These calculated values have been blurred a little, so none is exact

Calculations on phosphorus at a substitutional site neighboring germanium at a substitutional site (P(C)–Ge(C)) in cubic diamond (carbon) with approximate HSE yield a binding energy (positive if they attract) (Ge_C(0) + P_C(0) → Ge_C–P_C(0)) of -1.67 eV.
With approximate HSE, we obtain for an interstitial hydrogen atom neighboring a vanadium substitutional on silicon in 4H-silicon carbide a binding energy (positive if they attract) (vanadium_Si(0) + H_i(-1) → vanadium_Si–H_i(-1)) of 1.39 eV.
With approximate HSE, we obtain for the oxygen vacancy neighboring a boron substitutional on silicon (V(O)–B(Si)) in quartz (silica) (P3_221) a transition level above valence band (0/-1) of 5.26 eV.
Calculations on the oxygen vacancy neighboring an yttrium substitutional on hafnium (V(O)–Y(Hf)) in tetragonal hafnium silicate (HfSiO4) (I4_1/amd) with approximate HSE yield a binding energy (positive if they attract) (Fermi level at the valence band's top) of 0.07 eV.
With approximate HSE, we obtain for a titanium substitutional on hafnium neighboring an aluminum substitutional on hafnium (Ti(Hf)–Al(Hf)) in monoclinic ordered Hf0.5Zr0.5O2 (Pc) (ordered alloy phase) (remark: Al_Hf–Ti_Hf can rearrange into a lower defect) a binding energy (positive if they attract) (Al_Hf(-1) + Ti_Hf(-2) → Al_Hf–Ti_Hf(-3)) of -0.36 eV.
With approximate HSE, we obtain for an interstitial hydrogen atom neighboring the fluorine vacancy (H(i)–V(F)) in fluorite calcium fluoride a binding energy (positive if they attract) (Fermi level at mid-gap) of -0.54 eV.
With approximate HSE, we obtain for a silicon substitutional on scandium neighboring a silicon substitutional on scandium (Si(Sc)–Si(Sc)) in cubic scandium oxide a transition level above valence band (+3/+2) of 0.84 eV.
With approximate HSE, we obtain for sulfur at a substitutional site neighboring gold at a substitutional site (S(Si)–Au(Si)) in silicon (Si) (remark: at or just beyond a band edge in HSE06) a transition level above valence band (+2/+1) of -0.26 eV.
Calculations on a titanium substitutional on hafnium neighboring a carbon substitutional on oxygen (Ti(Hf)–C(O)) in monoclinic hafnium oxide with approximate HSE (remark: C_O–Ti_Hf(+6) may not be converged; the host may rearrange around C_O(+6); C_O(+6) may not be converged) yield a binding energy (positive if they attract) (C_O(+6) + Ti_Hf(0) → C_O–Ti_Hf(+6)) of 0.54 eV.
With approximate r²SCAN, we obtain for sulfur diffusing interstitially in magnesium oxide (MgO) (charge state 0) a migration barrier (in all three dimensions) of 1.29 eV.
With approximate HSE, we obtain for a tellurium substitutional on phosphorus neighboring a silicon substitutional on gallium (Te(P)–Si(Ga)) in gallium phosphide (GaP) a transition level above valence band (+2/0) of 1.53 eV.
With approximate HSE, we obtain for a nitrogen substitutional on oxygen neighboring a calcium substitutional on aluminum (N(O)–Ca(Al)) in corundum (alumina) a transition level above valence band (-1/-2) of 3.58 eV.
With approximate HSE, we obtain for a magnesium substitutional on aluminum neighboring a boron substitutional on aluminum (Mg(Al)–B(Al)) in aluminum nitride (AlN) a binding energy (positive if they attract) (B_Al(+1) + Mg_Al(0) → B_Al–Mg_Al(+1)) of 0.56 eV.
Calculations on Sr on La's site next to a vacancy of O in rhombohedral LaAlO3 (R-3c) with approximate HSE yield a binding energy (positive if they attract) (Fermi level at the valence band's top) of 0.24 eV.
With approximate HSE, we obtain for the tungsten vacancy neighboring a rhenium substitutional on tungsten (V(W)–Re(W)) in 2H-tungsten disulfide (remark: Re_W–v_W(-3) may not be converged; the donor level of Re_W is probably too deep; v_W(-3) may not be converged) a binding energy (positive if they attract) (Re_W(0) + v_W(-3) → Re_W–v_W(-3)) of 1.33 eV.
Calculations on a nitrogen substitutional on oxygen neighboring an aluminum substitutional on gallium (N(O)–Al(Ga)) in monoclinic gallium oxide with approximate HSE (remark: Al_Ga–N_O(+5) may not be converged; the host may rearrange around Al_Ga–N_O(+5)) yield a binding energy (positive if they attract) (Al_Ga(0) + N_O(+4) + h⁺ → Al_Ga–N_O(+5)) of 0.19 eV.
Calculations on O on N's site next to Si on Ga's site in wurtzite GaN (P63mc) with approximate HSE yield a binding energy (positive if they attract) (O_N(+1) + Si_Ga(+1) → O_N–Si_Ga(+2)) of -0.76 eV.
Calculations on a zinc substitutional on copper neighboring a sodium substitutional on copper (Zn(Cu)–Na(Cu)) in cubic cuprous oxide (Cu2O) (Pn-3m) with approximate HSE yield a transition level below conduction band (0/-1) of 0.14 eV.
With approximate HSE, we obtain for C on B's site next to O on N's site in BN (F-43m) (remark: C_B–O_N(-3) has rearranged away from the named sites; some electrons of C_B–O_N(-3) may be the host's own) a binding energy (positive if they attract) (C_B(-1) + O_N(-1) + e⁻ → C_B–O_N(-3)) of 2.11 eV.
Calculations on Ge migration by the interstitial mechanism in ZrO2 (P21/c) (monoclinic, charge 0) with approximate HSE yield a migration barrier (within the (1 0 0) plane) of 2.47 eV.
With approximate r²SCAN, we obtain for tantalum diffusing interstitially in α-quartz germanium dioxide (charge state +5) (remark: r2SCAN's barrier changed by +0.38 eV from the smaller supercell to the larger, so it may not be converged in the cell's size) a migration barrier (in all three dimensions) of 2.03 eV.
With approximate r²SCAN, we obtain for migration of the Ga(Ge)–V(Ge) pair in germanium (Ge) (charge state -2, unpaired electrons: 1) (remark: The final single points moved r2SCAN's barrier by -0.14 eV, so it depends on the k-points, or on which electronic state a run finds; At the lowest form or the saddle a carrier is only weakly bound, and spreads over much of the supercell; The program warned of excitonic_instability at the lowest form or on the highest hop, so an electronic state may not be the lowest) a migration barrier (in all three dimensions) of 0.79 eV.
Calculations on a hafnium substitutional on yttrium neighboring a germanium substitutional on yttrium (Hf(Y)–Ge(Y)) in cubic yttrium oxide (Ia-3) with approximate HSE yield a transition level above valence band (-1/-2) of 5.52 eV.
With approximate HSE, we obtain for the oxygen vacancy neighboring a tantalum substitutional on tin (V(O)–Ta(Sn)) in rutile tin dioxide (P4_2/mnm) a transition level above valence band (+3/+1) of 2.31 eV.